Surrogate-model predictions

{"compound": "Ti3InN(100) [Pm-3m] with a WB2(10-12) [P6_3/mmc] overlayer", "method": "estimated r²SCAN+rVV10", "ideal work of separation (W_sep) [J/m^2]": 4.45}
{"compound": "SiB3(010) [Imma] with a Ni3Ge(110) [Pm-3m] overlayer", "method": "estimated r²SCAN+rVV10", "remark": "this method failed a lab check: work of separation", "ideal work of separation (W_sep) [J/m^2]": 4.15}
{"compound": "SiS2(100) [Ibam] with a Sc2C(0001) [P-3m1] overlayer", "method": "estimated r²SCAN+rVV10", "remark": "this method failed a lab check: work of separation", "ideal work of separation (W_sep) [J/m^2]": 1.42}
{"compound": "P4/mmm FePt(001) on P-43m Cu3VSe4(100)", "method": "estimated r²SCAN+rVV10", "remark": "this method failed a lab check: work of separation", "ideal work of separation (W_sep) [J/m^2]": 2.09}
{"compound": "NbC(100) [Fm-3m] with a Cs(100) [Im-3m] overlayer", "method": "estimated r²SCAN+rVV10", "ideal work of separation (W_sep) [J/m^2]": 0.56}
{"compound": "MgB9N(0001) [R-3m] with a Pd5B2(100) [C2/c] overlayer", "method": "estimated r²SCAN+rVV10", "remark": "this method failed a lab check: work of separation", "ideal work of separation (W_sep) [J/m^2]": 2.97}
{"compound": "PbI2(0001) [P6_3mc] with a C(0001) [P6_3/mmc] overlayer", "method": "estimated r²SCAN+rVV10", "remark": "this method failed a lab check: work of separation", "ideal work of separation (W_sep) [J/m^2]": 0.21}
{"compound": "NaCl(100) [Fm-3m] with a HfS3(001) [P2_1/m] overlayer", "method": "estimated r²SCAN+rVV10", "ideal work of separation (W_sep) [J/m^2]": 0.22}